Crystal, Method, Remark, Formation energy [eV/atom]
In25.2La7.1W4.8O62.9 glass, ML-r2SCAN+rVV10, a learned potential made the glass, -2.2
amorphous Sn67In22Al11 oxide, ML-r2SCAN+rVV10, a learned potential made the glass, -1.9
W21.1Sc6.3O72.6 glass, ML-r2SCAN+rVV10, a learned potential made the glass, -2.5
"SiC:H glass (23 at.% Si, 72 at.% C and 5 at.% H, mass density 2.788 g cm⁻³)", ML-r2SCAN+rVV10, a learned potential made the glass, 0.5
Si14.2Hf11.5Y8.1Zr4.6O38.8N22.8 glass, ML-r2SCAN+rVV10, a learned potential made the glass, -2.7
amorphous Ge43Zn40W9Ga8 oxide, ML-r2SCAN+rVV10, a learned potential made the glass, -1.8
amorphous Al39Ir36Nb25 oxide, ML-r2SCAN+rVV10, a learned potential made the glass, -2.5
Hf27.6Y8.3O57.1N7.1 glass, ML-r2SCAN+rVV10, a learned potential made the glass, -3.5
amorphous In55Ge22Sn15N8 oxide, ML-r2SCAN+rVV10, a learned potential made the glass, -1.8
"gallium-tellurium-selenium glass (18 at.% Ga, 51 at.% Te and 31 at.% Se)", ML-r2SCAN+rVV10, a learned potential made the glass, -0.2
"non-crystalline molybdenum-aluminum-zirconium-yttrium (31 at.% Mo, 30 at.% Al, 21 at.% Zr and 18 at.% Y)", ML-r²SCAN, a learned potential made the glass, 0.0
Si24.7B7.5Nb2.1O65.8 glass, ML-r2SCAN+rVV10, a learned potential made the glass, -2.9